Compound; Symmetry; Method; Electronic permittivity
CoCO3; Pnma; ML-HSE06; 3.24
Ag2HgSnF8; R3m; ML-r2SCANh; 2.61